Read every value below as a machine-learned estimate of what the stated method would give, not as a calculation or measurement. Some random noise has been added.

In the case of an extra Nb atom between lattice sites in the first coordination shell of S occupying one O site in anatase TiO2, the neutral-pair binding energy from ML-HSE06 is about 0.6 eV.
The table lists the ML-HSE06 neutral complex binding energy for the first-neighbour pair formed by the S_F substitutional defect and the S_i defect in fluorite CaF2 as 2.4 eV.
Method: ML-HSE06; property: association energy (energy released on pairing, with all species neutral); structure: the first-neighbour pair formed by Bi at a site normally held by N and Bi on the N sublattice in cubic BN; value: 0.69 eV.
Going by ML-HSE06, the binding energy (cost of moving the two defects far apart, all species neutral) for the 1NN complex of Ag on the Cu sublattice with a single O vacancy in Cu2O should be 0.90 eV.
Going by ML-HSE06, the association energy (energy released on pairing, with all species neutral) for monoclinic ZrO2 with the W interstitial sitting right next to interstitial Hf should be -0.63 eV.
For the F-on-P substitution paired with substitutional O on the P site at nearest-neighbour distance in InP, the binding energy (cost of moving the two defects far apart, all species neutral) expected from ML-HSE06 is 0.9 eV.
Going by ML-HSE06, the pairwise binding energy for one Li atom in place of a host In atom directly beside Cl occupying one P site in zinc-blende InP (remark: all defects neutral) should be 2.15 eV.
The ML-HSE06 value of the defect-defect binding energy for an extra Cl atom between lattice sites directly beside a single Sb atom replacing P in GaP (F-43m) (remark: all defects neutral) is 0.44 eV.
Turning to interstitial Mn in the first coordination shell of one Mo atom in an interstitial position in AlAs, the ML-HSE06 pair dissociation energy (energy needed to split the neutral pair into isolated neutral defects) amounts to 1.3 eV.
Estimated binding energy (neutral pair relative to its separate neutral parts, positive if bound) for the first-neighbour pair formed by substitutional Li on the In site and a single Mn atom replacing Zn in InGaZnO4 (ML-HSE06): about 3.7 eV.
In ML-HSE06, the defect-pair binding energy associated with polar orthorhombic HfO2 containing a single Fe interstitial and interstitial Fe as nearest neighbours (remark: all defects neutral) is -0.1 eV.
Using ML-HSE06, we find that the binding energy (drop in energy from two distant neutral defects to one neutral pair) for the N interstitial immediately neighbouring a single Zn interstitial in InGaAs2 (P-4m2) is 2.2 eV.
[ML-HSE06] The defect-pair binding energy (all species neutral, positive for attraction) for a complex of the As-on-O substitution and an interstitial Zr atom at nearest-neighbour separation in MgO (Fm-3m) is 6.4 eV.
System: a single B interstitial adjacent to Ti substituting for B in BN (F-43m); functional: ML-HSE06; association energy (energy released on pairing, with all species neutral): about 0.5 eV.
If you need the binding energy (separated minus paired, all defects neutral) for the Au_Al substitutional defect adjacent to the V_Al defect in zinc-blende AlAs, ML-HSE06 gives about 0.7 eV.
We consider substitutional Cr on the Zn site and the O_Te substitutional defect in adjacent positions in the ZnTe (F-43m) lattice, for which the ML-HSE06 binding energy (cost of moving the two defects far apart, all species neutral) is 1.24 eV.
Within the ML-HSE06 approximation, the pairing energy (isolated neutral defects minus neutral pair, positive if bound) for a defect pair in zinc-blende AlAs with O at a site normally held by As next to an empty Al lattice site takes the value 2.87 eV.
